Properties predicted by machine learning for known or invented materials:

| Formula | Functional | Remark | Effective metal work function [eV] |
|---|---|---|---|
| Ga3Cu/amorphous Al2O3 stack | ML-r2SCAN meta-GGA | a learned potential made the glass; this method failed a lab check | 3.9 |
| Ca3Y/amorphous Al2O3 stack | ML-r2SCAN meta-GGA | a learned potential made the glass; this method failed a lab check | 3.3 |
| ZrBe/amorphous HfO2 stack | ML-r2SCAN meta-GGA | a learned potential made the glass; this method failed a lab check | 3.5 |
| Hf3Ni/amorphous HfO2 stack | ML-r2SCAN meta-GGA | a learned potential made the glass; this method failed a lab check | 3.5 |
| Tl on amorphous HfO2 | ML-r2SCAN meta-GGA | a learned potential made the glass; this method failed a lab check | 3.8 |
| Ru3Ti/amorphous HfO2 stack | ML-r2SCAN meta-GGA | a learned potential made the glass; this method failed a lab check | 4.2 |
| Pd3Sr/amorphous ZrO2 stack | ML-r2SCAN meta-GGA | a learned potential made the glass; this method failed a lab check | 4.1 |
| HfPb/amorphous Al2O3 stack, with 2 interfacial O atoms per nm² | ML-r2SCAN meta-GGA | a learned potential made the glass; this method failed a lab check | 4.0 |
| AuTc/amorphous SiO2 stack | ML-r2SCAN meta-GGA | a learned potential made the glass; this method failed a lab check | 4.5 |
| crystalline VTaN2/amorphous ZrO2 stack | ML-r2SCAN meta-GGA | a learned potential made the glass; this method failed a lab check | 3.6 |
| crystalline Ni3W/amorphous ZrO2 stack | ML-r2SCAN meta-GGA | a learned potential made the glass; this method failed a lab check | 4.2 |
| crystalline IrW/amorphous ZrO2 stack, with 4.5 interfacial O atoms per nm² | ML-r2SCAN meta-GGA | a learned potential made the glass; this method failed a lab check | 4.7 |
| AuSi3/amorphous Al2O3 stack | ML-r2SCAN meta-GGA | a learned potential made the glass; this method failed a lab check | 4.1 |
| Mg3La on amorphous Al2O3 | ML-r2SCAN meta-GGA | a learned potential made the glass; this method failed a lab check | 3.4 |
| CdGa on amorphous HfO2 with 7 O/nm² between them | ML-r2SCAN meta-GGA | a learned potential made the glass; this method failed a lab check | 4.6 |
| largely disordered Hf3Rh/amorphous Al2O3 stack, with 7 interfacial O atoms per nm² | ML-r2SCAN meta-GGA | a learned potential made the glass; this method failed a lab check | 3.5 |
| crystalline Ti3LaHf4/amorphous Al2O3 stack, with 4.5 interfacial O atoms per nm² | ML-r2SCAN meta-GGA | a learned potential made the glass; this method failed a lab check | 3.3 |
| crystalline MoScC2/amorphous HfSiO4 stack, with 4.5 interfacial O atoms per nm² | ML-r2SCAN meta-GGA | a learned potential made the glass; this method failed a lab check | 4.1 |
| CuNi/amorphous Al2O3 stack, with 2 interfacial O atoms per nm² | ML-r2SCAN meta-GGA | a learned potential made the glass; this method failed a lab check | 4.9 |
| Sc3Pt/amorphous Al2O3 stack, with 7 interfacial O atoms per nm² | ML-r2SCAN meta-GGA | a learned potential made the glass; this method failed a lab check | 3.3 |
| Cr3Nb on amorphous SiO2 | ML-r2SCAN meta-GGA | a learned potential made the glass; this method failed a lab check | 3.9 |
| crystalline ScZn/amorphous HfO2 stack | ML-r2SCAN meta-GGA | a learned potential made the glass; this method failed a lab check | 3.5 |
| Re3Hf on amorphous SiO2 | ML-r2SCAN meta-GGA | a learned potential made the glass; this method failed a lab check | 3.9 |
| Cd3Hf on amorphous SiO2 | ML-r2SCAN meta-GGA | a learned potential made the glass; this method failed a lab check | 3.7 |
| SbW/amorphous Al2O3 stack | ML-r2SCAN meta-GGA | a learned potential made the glass; this method failed a lab check | 4.6 |
| crystalline Pt3TiN4/amorphous ZrO2 stack | ML-r2SCAN meta-GGA | a learned potential made the glass; this method failed a lab check | 4.4 |
| crystalline Y3ZnN4/amorphous HfO2 stack | ML-r2SCAN meta-GGA | a learned potential made the glass; this method failed a lab check | 3.7 |
| Sb3Pb on amorphous ZrO2 | ML-r2SCAN meta-GGA | a learned potential made the glass; this method failed a lab check | 4.4 |
| crystalline PtMoC2/amorphous HfO2 stack | ML-r2SCAN meta-GGA | a learned potential made the glass; this method failed a lab check | 4.6 |
| CaV/amorphous ZrO2 stack | ML-r2SCAN meta-GGA | a learned potential made the glass; this method failed a lab check | 3.5 |
| crystalline Nb3AlN4 on amorphous HfSiO4 | ML-r2SCAN meta-GGA | a learned potential made the glass; this method failed a lab check | 4.4 |
| FeCd/amorphous SiO2 stack | ML-r2SCAN meta-GGA | a learned potential made the glass; this method failed a lab check | 3.8 |